{"formula": "a-Fe-Si-Y (26 at.% Si and 19 at.% Y, balance Fe)", "xc": "ML-r2SCAN", "remark": "a learned potential made the glass", "formation energy relative to the pure elements [eV atom⁻¹]": -0.2}